The following values are all machine-learning estimates of the named functional's results, rather than calculations or measurements. Some random noise has been added.

Modelling Ca substituting for Si in the first coordination shell of the S interstitial in 3C-SiC with surrogate HSE06, one finds that the neutral-pair binding energy (positive when the pair is more stable than its separate neutral parts) is 2.37 eV.
Checked the surrogate HSE06 binding energy (energy released when two neutral defects form a neutral pair) for substitutional Ni on the Zn site as a nearest neighbour of the N_i defect in zinc-blende ZnS and got about 3.22 eV.
Surrogate HSE06 puts the neutral-pair binding energy (positive when the pair is more stable than its separate neutral parts) for the first-neighbour pair formed by Ru occupying one In site and the In monovacancy in bixbyite In2O3 at about 1.98 eV.
Surrogate HSE06 neutral-pair binding energy (positive when the pair is more stable than its separate neutral parts) for the nearest-neighbour pair of a single Pd interstitial and substitutional S on the O site in SiO2 (P3221): 0.7 eV.
